Ga2In in Pmmn by ML-r2SCAN -> K0 50.6 GPa
Au8Zn2Al in C2/m by ML-r2SCAN -> K0 136 GPa
YTiO3Cl in C2/m by ML-r²SCAN+rVV10 -> K0 102 GPa
LiLu(CO3)2 in R-3 by ML-r2SCAN -> K0 78 GPa